Surrogate-model predictions

Q: What does ML-predicted r²SCAN+rVV10 give for a ZrB2(0001) [P6/mmm]/Ti2C(111) [Fd-3m] stack?
A: The interface separation energy is 9.1 J/m2.

Q: What does ML-predicted r²SCAN+rVV10 give for an Au(100) [Fm-3m]/MgGeO3(110) [C2/c] stack (remark: this method failed a lab check: work of separation)?
A: The interface separation energy is 0.7 J/m2.

Task: estimate the ML-predicted r²SCAN+rVV10 result for an AgGaTe2(101) [I-42d]/Ar(111) [Fm-3m] stack.
Answer: interface separation energy 0.1 J/m2

Q: What does ML-predicted r²SCAN+rVV10 give for R-3m PtCoO2(01-12) on P63/mmc BaAgSb(0001) (remark: this method failed a lab check: work of separation)?
A: The interface separation energy is 0.8 J/m2.

Q: What does ML-predicted r²SCAN+rVV10 give for I4/mmm TaNi2(001) on I4/mmm Y2BiO2(101)?
A: The interface separation energy is 2 J/m2.

Task: estimate the ML-predicted r²SCAN+rVV10 result for a ZrO2(001) [P4_2/nmc]/SrSiO3(11-1) [C2/c] stack.
Answer: interface separation energy 1 J/m2

Task: estimate the ML-predicted r²SCAN+rVV10 result for an Al(100) [Fm-3m]/Ta2Si(112) [I4/mcm] stack.
Answer: interface separation energy 3.3 J/m2

Q: What does ML-predicted r²SCAN+rVV10 give for a Na2PtO2(001) [Immm]/ScVO4(100) [I4_1/amd] stack?
A: The interface separation energy is 0.7 J/m2.

Task: estimate the ML-predicted r²SCAN+rVV10 result for a Nb3Ge(111) [Pm-3n]/CdSe(10-10) [P6_3mc] stack (remark: this method failed a lab check: work of separation).
Answer: interface separation energy 1.7 J/m2

Q: What does ML-predicted r²SCAN+rVV10 give for a Be(0001) [P6_3/mmc]/BaZnF4(110) [Cmc2_1] stack (remark: this method failed a lab check: work of separation)?
A: The interface separation energy is 0.8 J/m2.

Q: What does ML-predicted r²SCAN+rVV10 give for a SmSF(001) [P4/nmm]/ZnSnP2(100) [I-42d] stack?
A: The interface separation energy is 0.6 J/m2.

Q: What does ML-predicted r²SCAN+rVV10 give for Pm-3n W(111) on Pmmn Ag3Sn(100)?
A: The interface separation energy is 3.3 J/m2.